Rough figures, taken from calculations and perturbed at random

crystal; space group; case; method; remark; result
monoclinic HfO2; P21/c; S substituting for O beside substitutional S on the O sublattice; approximate HSE06; "S_O–S_O(+6) may not be converged; the host may rearrange around S_O–S_O(+6); a level of S_O–S_O may be missing"; transition level for +6/+4 relative to the VBM 1.31 eV
diamond; -; He(i)^0; approximate r2SCAN; -; energy barrier for diffusion (excluding formation) (in all three dimensions) 2.07 eV
h-BN; P63/mmc; C_N-C_N pair; approximate HSE06; -; pair binding energy (C_N(0) + C_N(0) → C_N–C_N(0)) 0.01 eV
sapphire (Al2O3); -; single Hf atom replacing Al as a nearest neighbour of C at a site normally held by O; approximate HSE06; "C_O–Hf_Al(+7) may not be converged; C_O–Hf_Al(+5) may not be converged; the host may rearrange around C_O–Hf_Al(+5); the host may rearrange around C_O–Hf_Al(+7)"; (+7/+5) level measured from the valence band maximum 0.97 eV